Approximate values from a learned model for materials that may not exist.

intermetallic YAgAuIn [F-43m]
functional: ML-DFT (r2SCAN)
plasma frequency: 5.4 eV